Rough figures, taken from calculations and perturbed at random

formula  space group  case  functional  remark  result
beta-Ga2O3  C2/m  1NN complex of the Sn_Ga substitutional defect with one Zn atom in place of a host Ga atom  approximate HSE06  -  energy lowering upon pairing, Sn_Ga(+1) + Zn_Ga(0) → Sn_Ga–Zn_Ga(+1) 0.15 eV
diamond cubic Si  Fd-3m  Al on Si's site next to interstitial Fe  approximate HSE06  -  pair binding energy for a Fermi level at the conduction band's bottom 0.33 eV
wurtzite GaN  P63mc  Ca atom occupying a Ga site paired with a vacancy on the N site  approximate HSE06  -  stabilization energy of the pair in Ca_Ga(-1) + v_N(+1) → Ca_Ga–v_N(0) 1.7 eV
monoclinic HfO2  -  S_O substitution paired with a silicon atom occupying a hafnium site  approximate HSE06  a level of S_O–Si_Hf may be missing  stabilization energy of the pair in S_O(0) + Si_Hf(0) → S_O–Si_Hf(0) 2.74 eV
HfZrO4  Pc  first-neighbour pair formed by substitutional Sc on the Hf site and the Mg-on-Hf substitution, an ordered alloy  approximate HSE06  the host may rearrange around Mg_Hf–Sc_Hf(0); the host may rearrange around Mg_Hf(+1); a lower state of Mg_Hf(+1) may be missing  defect-pair binding energy for Mg_Hf(+1) + Sc_Hf(-1) → Mg_Hf–Sc_Hf(0) 0.88 eV
monoclinic ZrO2  P21/c  Hf_Zr substitution beside Hf replacing a Zr atom  approximate HSE06  -  binding energy in the neutral charge state -0.64 eV
4H-SiC  P63mc  carbon vacancy defect paired with vanadium replacing silicon  approximate HSE06 hybrid DFT  -  E_bind for neutral pair from neutral constituents (positive = bound) 2.62 eV
α-Al2O3  -  C replacing an Al atom paired with interstitial O  approximate HSE06  some electrons of C_Al–O_i(-5) may be the host's own; C_Al–O_i(-5) may not be converged; the host may rearrange around C_Al(-3)  binding energy (positive if they attract) (C_Al(-3) + O_i(-2) → C_Al–O_i(-5)) 0.21 eV
wurtzite AlN  -  Ge replacing an Al atom next to a Li_Al substitution  approximate HSE06  -  fixed-charge binding energy for Ge_Al(+1) + Li_Al(0) → Ge_Al–Li_Al(+1) 0.41 eV